Learned estimates of DFT results for possibly hypothetical materials (not first-principles results):

[ML-r2SCAN+U] PdAuF6 [R-3, #148]: effective mass (holes) = 1.89 m0
[ML-r2SCAN+rVV10] P6/mmm LaZn5(0001) on I41/a ZrGeO4(112) (remark: this method failed a lab check): interface separation energy = 2.19 J/m2
[an ML model of a dielectric-dependent hybrid+SOC] Ba0.5Pb0.5HfO3/PbSnO3 on BaHf0.25Ti0.75O3(001) (remark: this method failed a lab check): conduction band offset ΔE_c (positive if lower in Ba0.5Pb0.5HfO3) = -1.06 eV
[ML-r2SCAN+rVV10] TiCu4As2P2 [P3m1, #156], (01-13)-oriented surface: workfunction = 4.95 eV
[ML-r²SCAN] a-SiO2/PmO_x/a-HfO2 (10.9×10¹⁴ Pm atoms/cm² in the interlayer) (remark: a learned potential made the glass; this method failed a lab check; the HfO2 is largely crystalline): V_t shift = -0.546 V
[ML-r2SCAN+D4] CeAg2S3 [Cmmm], neutral S vacancy, S-rich: formation enthalpy = 1.52 eV
[ML-r²SCAN] amorphous Si58Y37Ti5 oxynitride with 22% N (remark: a learned potential made the glass): estimated E_g including tail states = 2.81 eV
[ML-r²SCAN] ZrNbSiBO8 [I-4m2]: shear modulus μ = 120 GPa
[ML-r2SCAN+rVV10] amorphous Hf32B68 (2.449 g/cm3) (remark: a learned potential made the glass): elastic modulus (E) = 282 GPa
[ML-r2SCAN+rVV10] ZrAlCu3As3P [Immm]: plasma frequency = 3.73 eV
[ML-r²SCAN] SiO2 [P42/nmc], neutral O vacancy, O-rich: formation enthalpy = 5.79 eV
[ML-r2SCAN+rVV10] CuZn(OH)3Cl [P21/m, #11]: effective mass (holes) = 4.5 m0
[ML-r²SCAN] SrCaRu6O24 [I4/mmm]: ΔH_f = -1.01 eV atom⁻¹
[ML-r²SCAN] BiCdVO5 [Pna21, #33]: total (electronic + ionic) dielectric constant = 18.8
[ML-r2SCAN+rVV10 with HSE06 band edges] Al21Cd7Ge9As28P7 [I-42m, #121], aluminum vacancy (remark: further charges may be stable): donor level (0/+) above E_v = 0.30 eV
[ML-r²SCAN] ScZn11Si [C2/m, #12], (001)-oriented surface: workfunction = 4.34 eV
[ML-r²SCAN] Cs3LiIn16Ag4S32 [P4mm, #99]: bulk elastic modulus = 30.8 GPa
[ML-r²SCAN] SrCdAs3 [I-4m2, #119]: bulk elastic modulus = 47.7 GPa
[ML-HSE06] CuInGeTe4 [I-4]: ion-clamped dielectric constant = 10.7
[ML-HSE06] amorphous 78.8SiO2·17Al2O3·4.2La2O3 (remark: a learned potential made the glass): estimated E_g including tail states = 5.71 eV
[ML-RPBE] Ba4AsOTe [Cmcm, #63], (010)-oriented surface: RPBE adsorption energy of H = -0.59 eV
[ML-HSE06+SOC] Zn0.0625Cd0.9375Te/InAs0.9375Sb0.0625 on In0.3125Al0.6875Sb(001) (remark: this method failed a lab check): conduction band offset ΔE_c (positive if lower in Zn0.0625Cd0.9375Te) = -1.11 eV
[ML-r²SCAN] Y4GaSeO2 [P2/m, #10]: plasma frequency = 3.04 eV
[ML-r²SCAN] Rh2AlB2 [Cmmm, #65]: estimated VBM–CBM gap = 0.00 eV